Calculated results with some random noise added

{"formula": "monoclinic HfO2", "sg": "P21/c", "case": "Mg on Hf's site next to Si on Hf's site", "xc": "approximate hybrid DFT (HSE06)", "remark": "some electrons of Mg_Hf–Si_Hf(-3) may be the host's own; some electrons of Mg_Hf–Si_Hf(-4) may be the host's own; Mg_Hf–Si_Hf(-4) may not be converged", "(3-/4-) level's depth below the conduction band minimum [eV]": 0.18}